Estimates, from a fitted model

compound | ML-estimated Debye characteristic temperature [K]
Na0.92Li0.08 is 167
La(TlW)2 is 169
hexagonal CsPtBi [P63/mmc] is 129
SnAsPbSe is 182
NiPdGa6 is 307
Ta0.7Hf0.3 is 194
Fe3P2 is 517
Ti5GaSb2 is 348
Zn2Ge is 321
Ba0.42Ni4Sb5.8Sn6.2 is 270
CaNbSbO6 is 451
TeH5W2N9 is 245
GdAs2 is 277
Ti0.576Zr0.384Mn1.92Mo0.12 is 407
KSn3Li3 is 215
TaInCo2 is 339